{"formula": "erbium plutonium bromide (ErPuBr6)", "sg": "R-3", "xc": "ML-r²SCAN+rVV10 shifted to the HSE06 gap", "ordinary-ray index of refraction at a wavelength of 589 nm": 1.85}
{"formula": "AuSbO4", "sg": "I41md", "xc": "ML-r²SCAN+U shifted to the HSE06 gap", "ordinary-ray index of refraction at a wavelength of 589 nm": 2.43}
{"formula": "Sr3PdV2O9", "sg": "P-3m1", "xc": "ML-r²SCAN shifted to the HSE06 gap", "ordinary-ray index of refraction at a wavelength of 589 nm": 3.62}
{"formula": "ordered Ca5V3Br0.5Cl0.5O12", "sg": "P63/m", "xc": "ML-r²SCAN shifted to the HSE06 gap", "ordinary-ray index of refraction at a wavelength of 589 nm": 1.96}
{"formula": "CsAuI2Br", "sg": "I4/mmm", "xc": "ML-r²SCAN+rVV10 shifted to the HSE06 gap", "ordinary-ray index of refraction at a wavelength of 589 nm": 1.181}
{"formula": "CdBeS2", "sg": "P-4m2", "xc": "ML-r²SCAN shifted to the HSE06 gap", "ordinary-ray index of refraction at a wavelength of 589 nm": 2.36}
{"formula": "Am3Cd2Sb3O14", "sg": "R-3m", "xc": "ML-r²SCAN shifted to the HSE06 gap", "ordinary-ray index of refraction at a wavelength of 589 nm": 2.17}
{"formula": "cesium thallium titanium fluoride (CsTlTiF6)", "sg": "P-31c", "xc": "ML-r²SCAN shifted to the HSE06 gap", "ordinary-ray index of refraction at a wavelength of 589 nm": 1.58}
{"formula": "PbAg2S3O12", "sg": "R-3m", "xc": "ML-r²SCAN shifted to the HSE06 gap", "ordinary-ray index of refraction at a wavelength of 589 nm": 1.79}
{"formula": "RbAmCl3", "sg": "P4/mbm", "xc": "ML-r²SCAN+rVV10 shifted to the HSE06 gap", "ordinary-ray index of refraction at a wavelength of 589 nm": 1.89}
{"formula": "zinc actinium chromium oxide (Zn2Ac3CrO8)", "sg": "R-3m", "xc": "ML-r²SCAN+U shifted to the HSE06 gap", "ordinary-ray index of refraction at a wavelength of 589 nm": 2.10}
{"formula": "Ba2Ca2BiSbTe", "sg": "I4mm", "xc": "ML-r²SCAN shifted to the HSE06 gap with spin–orbit coupling", "ordinary-ray index of refraction at a wavelength of 589 nm": 3.56}
{"formula": "zinc nickel tungsten oxide (Zn2NiWO6)", "sg": "R3", "xc": "ML-r²SCAN+U shifted to the HSE06 gap", "ordinary-ray index of refraction at a wavelength of 589 nm": 2.32}
{"formula": "AgInSiTe4", "sg": "I-4", "xc": "ML-r²SCAN+rVV10 shifted to the HSE06 gap", "ordinary-ray index of refraction at a wavelength of 589 nm": 3.72}
{"formula": "cadmium niobium fluoride (Cd2NbF8)", "sg": "I-42m", "xc": "ML-r²SCAN+U shifted to the HSE06 gap", "ordinary-ray index of refraction at a wavelength of 589 nm": 1.59}
{"formula": "Zn2Ba2O2TeS", "sg": "P3m1", "xc": "ML-r²SCAN shifted to the HSE06 gap", "ordinary-ray index of refraction at a wavelength of 589 nm": 2.41}